{"compound": "amorphous SiO2/HfO2 interface modified by an oxide layer of 75 at.% Dy and 25 at.% Li on a cation basis", "method": "ML-r²SCAN", "remark": "a learned potential made the glass; this method failed a lab check; the HfO2 is largely crystalline", "ΔVt [V]": -0.568}
{"compound": "Zr", "space_group": "P6_3/mmc", "system": "iridium dissolved at low concentration", "method": "ML-r²SCAN", "heat of solution with respect to the pure elemental solute [eV]": -0.59}
{"compound": "Mg(HSO4)2·H2O", "space_group": "P2_1/c", "system": "(0 1 0) slab", "method": "ML-r2SCAN+rVV10", "E_vac − E_VBM [eV]": 8.12}
{"compound": "amorphous silicon-carbon-nitrogen-hydrogen (24 at.% Si, 43 at.% C, 9 at.% N and 24 at.% H, 2.771 g/cc)", "method": "ML-r2SCAN+rVV10", "remark": "a learned potential made the glass", "Young's modulus E [GPa]": 266}
{"compound": "RbPdSe", "space_group": "Cmc21", "method": "ML-r2SCANh", "estimated band gap [eV]": 0.29}
{"compound": "Cs3Na2CuAs2", "space_group": "P63/mmc", "method": "ML-r2SCAN+rVV10", "estimated band gap [eV]": 0.62}
{"compound": "Cr3Ta on top of ZrO2, interfacial oxygen 7 nm⁻²", "method": "ML-r²SCAN", "remark": "a learned potential made the glass", "unrelaxed Wad [J/m^2]": 3.02}
{"compound": "Ge/Ge0.21875Si0.78125 heterojunction, strained to Si0.6875Ge0.3125 (001)", "method": "ML-HSE06+SOC", "remark": "this method failed a lab check", "CBM of the second layer relative to the first layer [eV]": -0.41}
{"compound": "Zn(0001)/MoO3(100) (molybdite structure)", "method": "ML-r2SCAN+rVV10 with HSE06 band edges", "n-SBH [eV]": 0.44}
{"compound": "Fm-3m CdF2(110) on I-42d ZnSnAs2(110), fit 2", "method": "ML-r2SCAN+rVV10 with HSE06 band edges", "VBM of the film relative to the substrate [eV]": -4.68}
{"compound": "Ba(ClCN)2", "space_group": "C2/c", "system": "neutral missing Cl atom, Cl-rich regime", "method": "ML-r²SCAN", "formation energy [eV]": 3.91}
{"compound": "PdCu3", "space_group": "Pm-3m", "system": "Cu and Pd on each other's sites, charge: 0", "method": "ML-r²SCAN", "formation energy of a close antisite pair [eV]": 0.24}
{"compound": "1T-TaSe2/single-layer α-In2Se3 (tetrahedral In down) junction", "method": "ML-r2SCAN+rVV10 with HSE06 band edges", "remark": "this method failed a lab check", "n-SBH [eV]": 0.92}
{"compound": "In0.3125Ga0.6875As0.5Sb0.5/In0.3125Ga0.6875As on In0.375Al0.625As(001)", "method": "ML-HSE06+SOC", "remark": "this method failed a lab check", "CBM of the second layer relative to the first layer [eV]": -0.30}
{"compound": "Ca", "space_group": "Im-3m", "system": "dilute Mn solute", "method": "ML-r²SCAN", "heat of solution with respect to the pure elemental solute [eV]": 0.73}
{"compound": "Mg2CdBaTe4", "space_group": "I-42m", "system": "Mg-on-Ba antisite, growth conditions most conducive to defect formation", "method": "ML-r2SCAN+rVV10 with HSE06 band edges", "remark": "further charges may be stable", "energy of defect formation with the Fermi level at the gap centre [eV]": 0.78}